Estimates for ideal, clean interfaces

hcp Os (0001) grown on tetragonal Ni2B (110) | ML-predicted r²SCAN+rVV10 | work of separation 4.81 J/m²
interface between Ca (111) and V-terminated SrVO3 (001) (cubic perovskite type) | ML-predicted r²SCAN+rVV10 (remark: this method has passed no lab check, and failed one on pairs that react) | work of separation 2.66 J/m²
Pbcn V2C(010) on Fm-3m Na2Te(111) | ML-predicted r²SCAN+rVV10 (remark: this method failed a lab check: work of separation) | work of separation 0.99 J/m²
CsCl-type ThTe (110) grown on C15 ZrW2 (110) | ML-predicted r²SCAN+rVV10 | work of separation 3.06 J/m²
Im-3m V(110) on I-42d AgGaSe2(103) | ML-predicted r²SCAN+rVV10 (remark: this method failed a lab check: work of separation) | work of separation 2.88 J/m²
interface between K (110) and La2SiO5 (100) (X1 oxyorthosilicate type) | ML-predicted r²SCAN+rVV10 (remark: this method failed a lab check: a work of adhesion's change between two substrates) | work of separation 0.56 J/m²
Pm-3m YAg(110) on R-3m RbHoS2(10-14) | ML-predicted r²SCAN+rVV10 (remark: this method failed a lab check: work of separation) | work of separation 1.18 J/m²
cubic Co2MnGa (100) grown on tetragonal HfO2 (001) | ML-predicted r²SCAN+rVV10 (remark: this method failed a lab check: work of separation) | work of separation 1.72 J/m²